ML estimates for known or invented materials:

With ML-r2SCAN, we obtain for La4SnGe2Rh5Pb in Cc a cohesive energy of 5.25 eV atom⁻¹.